Predictions of a model fitted to DFT (not simulated directly):

Q: What does ML-r2SCAN+U give for Fe₃Ni₃La₅O₁₈ [Cm]?
A: The formation energy is -2.35 eV/atom.

Task: estimate the ML-HSE result for Cu₆Hf₂Eu₄P₆N₃ [P1].
Answer: estimated band gap 0.00 eV

Task: estimate the ML-GGA-PBEsol result for ordered Fe₂Ge₀.₅Si₀.₅ [Pbam].
Answer: bulk modulus 204 GPa

Task: estimate the ML-r²SCAN result for MnMg₁₆La₂ [R3m].
Answer: formation energy -0.04 eV/atom

Q: What does ML-r²SCAN give for Hf₃Li₃Si₆N₁₃ [I4̄2m]?
A: The hole mass is 2.00 m_e.

Task: estimate the ML-r2SCAN+rVV10 result for Ge₁₅Se₂ [P3̄m1].
Answer: hole mass 0.289 m_e

Task: estimate the ML-r²SCAN result for AlCuYP [R3m].
Answer: formation energy -0.83 eV/atom

Q: What does ML-r²SCAN give for Rh₁₅Ni₂Sr₂ [R3̄m]?
A: The phonon-limited resistivity at 300 K is 51 μΩ cm.

Task: estimate the ML-HSE result for Nb₂CuO₆ [C2/m].
Answer: electronic permittivity 4.58

Q: What does ML-r²SCAN give for TiAl on AlGaN2(10-10)?
A: The interface energy is 0.12 J/m².

Q: What does ML-HSE06+D3 give for K3Co4Au3O9 [I-4]?
A: The formation energy is -1.00 eV/atom.

Task: estimate the ML-r²SCAN result for AlP(001) with a Fe₃Ge overlayer.
Answer: interface energy 2.12 J/m²

Task: estimate the ML-r2SCAN+D4 result for a (101)-oriented surface of Zn₃Cu₂S₄ [P2].
Answer: surface energy 0.52 J/m2

Task: estimate the ML-r2SCAN+rVV10 result for the single-layer phosphorene/Ca₂N interface.
Answer: unrelaxed work of separation 1.83 J/m²

Task: estimate the ML-r²SCAN result for GaCr₄GeB₂ [P6̄m2].
Answer: bulk modulus 133 GPa

Q: What does ML-r2SCAN+rVV10 with HSE06 band edges give for the single-layer GaSe/VN(100) interface (remark: this method failed a lab check)?
A: The electron barrier is 0.54 eV.